| Compound | Symmetry | Theory | Result |
|---|---|---|---|
| TiNi3/H-terminated diamond(110) interface | - | ML-DFT-r2SCAN | interfacial energy 1.5 J m⁻² |
| Nb2O11SbSnTa | Cmc2_1 | ML-DFT-r2SCAN | effective hole mass 5 m₀ |